# Surrogate-model predictions for possibly hypothetical materials (not simulated directly)

With ML-r2SCAN+U, we obtain for Sr2MnSiO6 (I4/m) an estimated gap slope with log volume of -6.37 eV.